ML-r2SCAN meta-GGA predicts that AlZnMgLa (F-43m) has a T_lum (film thickness 10 nm) of 15.7 %.

ML-r2SCAN meta-GGA predicts that Al2TiZrCa (I-4m2) has a T_lum (film thickness 10 nm) of 28.4 %.

ML-r2SCAN meta-GGA predicts that LiTa4C3 (P6_3/mmc) has a T_lum (film thickness 10 nm) of 20.1 %.

ML-r2SCAN meta-GGA predicts that Ge3Rh2Ga4 (C2/m) has a T_lum (film thickness 10 nm) of 19.3 %.

ML-r²SCAN+rVV10 gives SrGd3N (P6_3/mmc) a T_lum (film thickness 10 nm) of 43.0 %.

ML-r2SCAN meta-GGA predicts that Cr24Ta6B4C3 (Pnma) has a T_lum (film thickness 10 nm) of 13.0 %.

ML-r2SCAN meta-GGA gives SnPd9Sb2 (P4/mmm) a T_lum (film thickness 10 nm) of 16.2 %.

ML-r2SCAN meta-GGA gives Cu2SrAs (Pnma) a T_lum (film thickness 10 nm) of 32.4 %.

ML-r2SCAN meta-GGA predicts that Hf6ScN8 (Fm-3m) has a T_lum (film thickness 10 nm) of 87.2 %.

ML-r²SCAN+rVV10 gives K2NbSb2As (P4/nmm) a T_lum (film thickness 10 nm) of 46.1 %.

ML-r2SCAN meta-GGA gives Mo3Sr2Ge3 (P-6m2) a T_lum (film thickness 10 nm) of 22.6 %.

ML-r2SCAN meta-GGA gives La8GaNi4Ge8Au (I-4) a T_lum (film thickness 10 nm) of 26.0 %.

ML-r2SCAN meta-GGA gives ZnMn4SiC2 (P-6m2) a T_lum (film thickness 10 nm) of 20.3 %.

ML-r2SCAN meta-GGA predicts that BaSrPdSi3 (Fmmm) has a T_lum (film thickness 10 nm) of 45.9 %.

ML-r2SCAN meta-GGA gives Pd9AgMnY2Sr4 (C2/m) a T_lum (film thickness 10 nm) of 32.8 %.

ML-r2SCAN meta-GGA predicts that In2CuRh4Zr (P4/mmm) has a T_lum (film thickness 10 nm) of 19.8 %.

ML-r2SCAN meta-GGA gives InAg2Y3 (P-3m1) a T_lum (film thickness 10 nm) of 34.3 %.

ML-r2SCAN meta-GGA gives NiFe3Ge4 (R3) a T_lum (film thickness 10 nm) of 20.0 %.

ML-r2SCAN meta-GGA gives Y3RuBr2 (P4/mmm) a T_lum (film thickness 10 nm) of 42.0 %.

ML-r2SCAN meta-GGA predicts that Pb6Ni3Mn3Ta3Sr2 (R3m) has a T_lum (film thickness 10 nm) of 21.4 %.

ML-r2SCAN meta-GGA gives TiPd2Al2 (P21/m) a T_lum (film thickness 10 nm) of 23.3 %.

ML-r2SCAN meta-GGA predicts that CsMo6Te7 (R-3) has a T_lum (film thickness 10 nm) of 33.6 %.

ML-r2SCAN meta-GGA predicts that V2TaSb (P4_2/mmc) has a T_lum (film thickness 10 nm) of 14.9 %.

ML-r2SCAN meta-GGA predicts that Pt12Zr2Si7 (P-6) has a T_lum (film thickness 10 nm) of 23.8 %.